About these data: all values are estimated by a machine-learned model of the named method and are neither calculated nor measured. Some random noise has been added.

We report the ML-r2SCAN segregation energy (minimum dopant energy over interface sites minus its energy within the semiconductor) for an interface between YGe (CrB type) and Si(001) containing Te on the Si sublattice (remark: an idealized interface) as -2.52 eV.
Based on ML-r2SCAN, the segregation energy for the As-on-Si substitution at the junction of V and Si(110) (remark: an idealized interface) is estimated at -0.93 eV.
Turning to substitutional Zn on the Si site at the Sc3Si5/Si(001) interface (remark: an idealized interface), the ML-r2SCAN segregation energy (minimum dopant energy over interface sites minus its energy within the semiconductor) amounts to -2.3 eV.
In ML-r2SCAN, the segregation energy (negative when the best interface site is more stable than a site inside the semiconductor) associated with interstitial Cr where HfIr3 (relaxed from COD 1522740) meets SiGe(110) (remark: an idealized interface) is about -1.2 eV.
The short answer is that the ML-r2SCAN energy of segregation (dopant at the optimal interface site minus dopant in the semiconductor) for an extra Fe atom between lattice sites at the boundary between Si(001) and a film of amorphous Zn0.7Zr0.3O1.3 (remark: an idealized interface; a learned potential made the glass) is -1.0 eV.
Here the best-site segregation energy (interface minus semiconductor interior) for the Sb-on-Si substitution at the junction of amorphous La0.9Ga0.1O1.5 and SiGe(001) (remark: an idealized interface; a learned potential made the glass) is given by ML-r2SCAN as -0.24 eV.
ML-r2SCAN puts the interface segregation energy for an interface between ErGa3 (relaxed from COD 1525486) and Ge(001) containing the Pd_i defect (remark: an idealized interface) at about -2.5 eV.
Next is a single Sb atom replacing Si placed at the K-on-SiGe(110) interface (remark: an idealized interface), where ML-r2SCAN puts the minimum segregation energy (interface minus semiconductor interior, at the most favourable site) at -1.22 eV.
Density functional theory with ML-r2SCAN puts the interface segregation energy (lowest-energy interface site minus semiconductor bulk site) for the Ni/Si(001) interface with one Bi atom in place of a host Si atom (remark: an idealized interface) at -1.82 eV.
ML-r2SCAN predicts the interfacial dopant segregation energy for the Te-on-Si substitution at the interface of YB2 on Si(001) (remark: an idealized interface) to be -2.45 eV.
For the segregation energy per dopant atom for an interface between CaGe2 (CaSi2 type) and Si(111) containing interstitial Nb (remark: an idealized interface), the ML-r2SCAN value is -0.1 eV.
